Surrogate-model predictions for materials that may not exist (not first-principles results).

| formula | space group | system | method | remark | result |
|---|---|---|---|---|---|
| MgSr<sub>2</sub>BaSi<sub>2</sub>O<sub>8</sub> | No. 164 | Al<sub>Mg</sub>, in the growth that favours it most | ML-r2SCAN with HSE06 band edges | further charges may be stable | formation energy for E<sub>F</sub> in the middle of the band gap -0.19 eV |
| Dy<sub>2</sub>Ge<sub>2</sub>O<sub>7</sub> pyrochlore | - | Vac<sub>O</sub> | an ML model of the study of a defect (r2SCAN+rVV10, against HSE06's band edges) | further charges may be stable | defect formation enthalpy at mid-gap E<sub>F</sub> under the growth conditions most favourable to the defect 0.90 eV |
| AlGaTlSb<sub>3</sub> | No. 44 | Li<sub>Al</sub>, in the growth that favours it most | ML-r2SCAN+rVV10 with HSE06 band edges | further charges may be stable | formation energy for E<sub>F</sub> in the middle of the band gap 0.96 eV |
| GaLaO<sub>3</sub> | No. 62 | Bi<sub>O</sub>, in the growth that favours it most | ML-r2SCAN with HSE06 band edges | further charges may be stable | formation energy for E<sub>F</sub> in the middle of the band gap 5.75 eV |
| SrCa4O5 | C2/m | Mn on Ca's site, in the growth that favours it most | ML-r2SCAN with HSE06 band edges | further charges may be stable | formation energy for E<sub>F</sub> in the middle of the band gap 0.52 eV |
| Mo<sub>3</sub>Ni<sub>2</sub>O<sub>8</sub> | No. 186 | substitutional vanadium impurity at the Mo site | an ML model of the study of a defect (r2SCAN, against HSE06's band edges) | further charges may be stable | defect formation enthalpy at mid-gap E<sub>F</sub> under the growth conditions most favourable to the defect 0.62 eV |
| CeTm3S6 | P21/m | Ce vacancy, in the growth that favours it most | ML-r2SCAN with HSE06 band edges | further charges may be stable | formation energy for E<sub>F</sub> in the middle of the band gap 1.45 eV |
| BiAuPtS3 | P212121 | interstitial S, in the growth that favours it most | ML-r2SCAN with HSE06 band edges | further charges may be stable | formation energy for E<sub>F</sub> in the middle of the band gap 1.58 eV |
| HfNBr | No. 59 | S<sub>N</sub> | an ML model of the study of a defect (r2SCAN+rVV10, against HSE06's band edges) | further charges may be stable | defect formation enthalpy at mid-gap E<sub>F</sub> under the growth conditions most favourable to the defect 0.74 eV |
| Al<sub>2</sub>La<sub>2</sub>SrO<sub>7</sub> | No. 139 | Mg<sub>La</sub>, in the growth that favours it most | ML-r2SCAN with HSE06 band edges | further charges may be stable | formation energy for E<sub>F</sub> in the middle of the band gap 1.31 eV |
| HgAs<sub>2</sub>S<sub>4</sub> | No. 5 | S<sub>As</sub>, in the growth that favours it most | ML-r2SCAN with HSE06 band edges | further charges may be stable | formation energy for E<sub>F</sub> in the middle of the band gap 1.03 eV |
| WOS | No. 160 | Vac<sub>O</sub>, in the growth that favours it most | ML-r2SCAN+rVV10 with HSE06 band edges | further charges may be stable | formation energy for E<sub>F</sub> in the middle of the band gap 1.41 eV |
| Mg<sub>7</sub>GeAu<sub>2</sub>Se<sub>2</sub>S<sub>8</sub> | No. 159 | Se<sub>i</sub>, in the growth that favours it most | ML-r2SCAN+rVV10 with HSE06 band edges | further charges may be stable | formation energy for E<sub>F</sub> in the middle of the band gap 1.78 eV |
| LiInS2 | Pna21 | S vacancy, in the growth that favours it most | ML-r2SCAN+rVV10 with HSE06 band edges | further charges may be stable | formation energy for E<sub>F</sub> in the middle of the band gap 1.23 eV |
| La<sub>2</sub>SrO<sub>4</sub> | No. 227 | Vac<sub>Sr</sub>, in the growth that favours it most | ML-r2SCAN with HSE06 band edges | further charges may be stable | formation energy for E<sub>F</sub> in the middle of the band gap 1.83 eV |
| Ti<sub>3</sub>AlKO<sub>8</sub> | No. 8 | O<sub>i</sub>, in the growth that favours it most | ML-r2SCAN with HSE06 band edges | further charges may be stable | formation energy for E<sub>F</sub> in the middle of the band gap 2.28 eV |
| Ba4AlNbO8 | P21/c | Mo on Nb's site, in the growth that favours it most | ML-r2SCAN with HSE06 band edges | further charges may be stable | formation energy for E<sub>F</sub> in the middle of the band gap -1.18 eV |
| CdMgO<sub>2</sub> | No. 166 | Vac<sub>Mg</sub>, in the growth that favours it most | ML-r2SCAN with HSE06 band edges | further charges may be stable | formation energy for E<sub>F</sub> in the middle of the band gap 3.00 eV |
| TaScO<sub>4</sub> | No. 30 | Mg<sub>Sc</sub>, in the growth that favours it most | ML-r2SCAN with HSE06 band edges | further charges may be stable | formation energy for E<sub>F</sub> in the middle of the band gap 0.08 eV |
| NbLaO<sub>4</sub> | No. 2 | Vac<sub>La</sub> | an ML model of the study of a defect (r2SCAN, against HSE06's band edges) | further charges may be stable | defect formation enthalpy at mid-gap E<sub>F</sub> under the growth conditions most favourable to the defect 2.14 eV |
| GaCo<sub>2</sub>BiS<sub>6</sub> | No. 11 | Vac<sub>Ga</sub>, in the growth that favours it most | ML-r2SCAN+rVV10 with HSE06 band edges | further charges may be stable | formation energy for E<sub>F</sub> in the middle of the band gap 1.52 eV |
| ScPO<sub>4</sub> | No. 141 | Vac<sub>O</sub>, in the growth that favours it most | ML-r2SCAN with HSE06 band edges | further charges may be stable | formation energy for E<sub>F</sub> in the middle of the band gap 1.40 eV |
| double perovskite NbInBa<sub>2</sub>O<sub>6</sub> | - | Br<sub>O</sub>, in the growth that favours it most | ML-r2SCAN with HSE06 band edges | further charges may be stable | formation energy for E<sub>F</sub> in the middle of the band gap 2.41 eV |
| MnOS | P213 | S vacancy, in the growth that favours it most | ML-r2SCAN with HSE06 band edges | further charges may be stable | formation energy for E<sub>F</sub> in the middle of the band gap 1.44 eV |
| RbAsF<sub>6</sub> | No. 166 | Si<sub>As</sub>, in the growth that favours it most | ML-r2SCAN with HSE06 band edges | further charges may be stable | formation energy for E<sub>F</sub> in the middle of the band gap 0.09 eV |
| YCaLiS<sub>3</sub> | No. 12 | Vac<sub>S</sub>, in the growth that favours it most | ML-r2SCAN+rVV10 with HSE06 band edges | further charges may be stable | formation energy for E<sub>F</sub> in the middle of the band gap -0.52 eV |
| Ra2NiNpO6 | Fm-3m | O vacancy, in the growth that favours it most | ML-r2SCAN with HSE06 band edges | further charges may be stable | formation energy for E<sub>F</sub> in the middle of the band gap 0.70 eV |
| Li<sub>8</sub>As<sub>2</sub>Te | No. 166 | Te<sub>Li</sub>, in the growth that favours it most | ML-r2SCAN with HSE06 band edges | further charges may be stable | formation energy for E<sub>F</sub> in the middle of the band gap 2.55 eV |
| TaMg<sub>2</sub>O<sub>4</sub> | No. 58 | Ta<sub>i</sub>, in the growth that favours it most | ML-r2SCAN with HSE06 band edges | further charges may be stable | formation energy for E<sub>F</sub> in the middle of the band gap 5.28 eV |
| La2MgTiO6 | P21/c | Hf on La's site, in the growth that favours it most | ML-r2SCAN with HSE06 band edges | further charges may be stable | formation energy for E<sub>F</sub> in the middle of the band gap -0.03 eV |
| Cd4SeS3 | R3m | Ni on Cd's site, in the growth that favours it most | ML-r2SCAN+rVV10 with HSE06 band edges | further charges may be stable | formation energy for E<sub>F</sub> in the middle of the band gap 0.59 eV |
| Fe<sub>2</sub>CdMgLa<sub>4</sub>Te<sub>10</sub> | No. 164 | In<sub>Cd</sub>, in the growth that favours it most | ML-r2SCAN+rVV10 with HSE06 band edges | further charges may be stable | formation energy for E<sub>F</sub> in the middle of the band gap 0.35 eV |